Properties predicted by machine learning for possibly hypothetical materials (not simulated directly)

Calculations on SrUO2(TeO3)2 (space group C2/m) with ML-r²SCAN+rVV10 yield a hole mass of 3.18 m_e.
Calculations on 1L arsenene contacted by Pd(100) with ML-r²SCAN+rVV10 yield a unrelaxed work of separation of 2.19 J/m².
With ML-r²SCAN and r²SCAN+rVV10, we obtain for ZnEr2S4 (space group Pnma) an electronic permittivity of 5.54.
Calculations on HgGa2Si6Se2 (space group R3) with ML-r²SCAN and r²SCAN+rVV10 yield a static dielectric constant of 12.4.
Calculations on monolayer PdS2 on Ti(0001) with ML-r²SCAN+rVV10 with HSE06 band edges (remark: this method failed a lab check) yield an electron barrier of 1.38 eV.
Calculations on Si on S's site in HgS (space group P3221) (in the growth that favours it most) with ML-r²SCAN+rVV10 with HSE06 band edges (remark: further charges may be stable) yield a formation energy with Fermi level in mid gap of 3.10 eV.
Calculations on a neutral vacant Zr site in Zr2C (space group Pmmn) (μ_Zr at the Zr-rich limit) with ML-r2SCAN meta-GGA yield a formation energy of 4.57 eV.
With ML-r2SCAN meta-GGA, we obtain for ZnMg(AsO4)(OH) (space group P2_12_12_1) a bulk modulus of 96 GPa.
Calculations on Be3As2 (space group I-42d) with ML-r2SCAN meta-GGA yield an electronic permittivity by r2SCAN of 10.5.
Calculations on a (10-12)-oriented Cu2VSn surface (space group P3) with ML-r2SCAN meta-GGA yield a work function of 4.38 eV.
With ML-r²SCAN and HSE06, we obtain for Na3Rh3GeO8 (space group Pna21) a static dielectric constant of 9.3.
Calculations on CdTe/Hg0.375Cd0.625Se0.5625Te0.4375 on CdTe(110) with ML-HSE06 with spin–orbit coupling (remark: this method failed a lab check) yield a hole barrier from the first layer into the second of 0.00 eV.